Machine-learning estimates:

Within ML-r²SCAN+rVV10 with HSE06 band edges, rutile-type MgF2(101) covered by Ga(010) is found to have an n-type SBH of 3.36 eV.
Within ML-r²SCAN+rVV10, amorphous 65.6ZrO2-16.4TiO2-15.4BaO-2.6B2O3 (mol%) (remark: a learned potential made the glass) is found to have a per-atom formation energy of -3.53 eV/atom.
N-terminated ε-Fe2N-type Ta2N(−12−11) covered by Pt(001) was studied in ML-r²SCAN+rVV10 (remark: this method failed a lab check), where its interfacial work of separation equals 4.56 J/m2.
the interface of β-Ga2O3 with β-In0.5Ga1.5O3 on a (010) β-AlIn0.5Ga0.5O3 substrate was studied in an ML model of a dielectric-dependent hybrid + SOC (remark: this method failed a lab check), where its CBM of the second layer relative to the first layer equals -0.42 eV.
Within ML-r²SCAN+U+rVV10, Zr2Cr4Cu3O14 (space group Pnma) is found to have an enthalpy of formation of -2.24 eV/atom.
Within ML-r²SCAN, Ti4Si6SnSb3Rh4 (space group P-3, No. 147) is found to have a bulk modulus B0 of 130 GPa.
a MgGe(0 1 3) slab (space group Pnma, No. 62) was studied in an ML model of the study of adsorption in HSE06+D4 (starting from r²SCAN's structures), where its E_ads of CO (HSE06+D4) equals -0.56 eV.
Within ML-DD-RSH-CAM, the Cl_i defect in Na9Br2ClO3 (space group Pm-3m, No. 221) (remark: further charges may be stable) is found to have a charge-state transition level (+/0) referenced to the VBM of 2.00 eV.